A fitted model's guesses for possibly hypothetical materials.

ML-RPBE run on stannite-type Cu₂ZnSnS₄, (001) surface finished: CH₃ adsorption energy (RPBE) = 1.6 eV
ML-r2SCAN+rVV10 with HSE06 band edges run on monolayer phosphorene on Cu(110) (remark: this method failed a lab check) finished: barrier height Φ_Bn = 0.4 eV
ML-r²SCAN run on trigonal barium lead oxide Ba₄PbO₅ [P-3m1, #164] finished: predicted bandgap = 2.4 eV
ML-r2SCAN+rVV10 with HSE06 band edges run on I4/m Ti5Se4(110) on Fm-3m K2O(111) (remark: this method failed a lab check) finished: barrier height Φ_Bn = 2.3 eV
ML-r²SCAN run on Ca4Cu9Ni3Sn2 [P-3m1] finished: intraband plasma frequency = 3.6 eV
ML-r²SCAN run on amorphous Si61Y31Sr8 oxynitride with 15% N (remark: a learned potential made the glass) finished: predicted E_gap (incl. tail states) = 3.9 eV
ML-r²SCAN run on orthorhombic intermetallic BaZn₇Au₅ [Imm2, #44] finished: predicted bandgap = 0.0 eV
ML-HSE06+SOC run on In₀.₀₆₂₅Al₀.₅₆₂₅Ga₀.₃₇₅N/AlGaN (Al fraction 0.375), coherently strained to (10−10)-oriented GaN (remark: this method failed a lab check) finished: valence band offset E_v(In₀.₀₆₂₅Al₀.₅₆₂₅Ga₀.₃₇₅N) − E_v(Al₀.₃₇₅Ga₀.₆₂₅N) = -0.1 eV
ML-HSE06+SOC run on Al₀.₂₅Ga₀.₇₅P₀.₃₁₂₅Sb₀.₆₈₇₅/In₀.₈₁₂₅Al₀.₀₆₂₅Ga₀.₁₂₅As, coherently strained to (110)-oriented InP (remark: this method failed a lab check) finished: valence band offset E_v(Al₀.₂₅Ga₀.₇₅P₀.₃₁₂₅Sb₀.₆₈₇₅) − E_v(In₀.₈₁₂₅Al₀.₀₆₂₅Ga₀.₁₂₅As) = 0.3 eV
ML-r2SCAN+rVV10 run on glassy La₀.₄₅Al₀.₃₁Hf₀.₂₄O₁.₄₁₁N₀.₁₄ (remark: a learned potential made the glass) finished: Young's modulus E = 102 GPa
ML-r²SCAN run on triclinic Mg₃SnAu₃IF₁₆ [P-1, #2] (remark: without LO-TO splitting) finished: maximum zone-center phonon frequency (no LO-TO splitting) = 598 cm^-1
ML-r2SCAN with HSE06 band edges run on Rh2Ge3Se3 [R-3], F on Se's site, in the growth that favours it most (remark: further charges may be stable) finished: defect formation energy E^f for a mid-gap Fermi level = 1.8 eV
ML-r2SCAN+rVV10 run on monolayer MoSe2 on Cd(10-10) finished: unrelaxed work of separation W_sep = 0.4 J m⁻²
ML-r2SCAN+rVV10 run on orthorhombic InOF [Immm, #71] finished: incompressibility = 137 GPa
ML-r²SCAN run on Ag3Ir3S8 [R-3m] finished: intraband plasma frequency = 1.8 eV
ML-r²SCAN run on glassy La₀.₉₄Al₀.₀₆O₀.₁₅₈N₀.₈₉₅ (remark: a learned potential made the glass) finished: static relative permittivity = 28